Estimates, from a fitted model

Columns: ML-estimated temperature of fusion [K]; ML-estimated Debye temperature [kelvin]; ML-estimated formation energy [eV/atom]
Cs6NaPr2Cl13 1007 160 -2.46
VSiAg 1524 380 -0.18
Ca0.7Sr0.3F2 1556 450 -4.23
Ge2As2O 956 250 -0.52
Al2Sr3 984 220 -0.21
NaCa4(BN2)3 1654 530 -1.24
Mn2CdBr6 840 160 -1.16
Al2Sb 885 260 -0.06